Within ML-r2SCAN+rVV10, a-ZrBaOx (Zr:Ba = 88:12) (remark: a learned potential made the glass) is found to have a density ρ of 5.42 g/cc.
P4_2/mmc PtS (112) grown on Pbam PbZrO3 (001) was studied in ML-r2SCAN+rVV10 with HSE06 band edges, where its VBO (PtS − PbZrO3) equals 1.20 eV.
Within ML-r2SCAN, BiSc3O6 in P21 is found to have a shear modulus G of 66 GPa.
V15NbSi8O56 in R3 was studied in ML-r2SCAN, where its formation energy from the elements equals -2.63 eV atom⁻¹.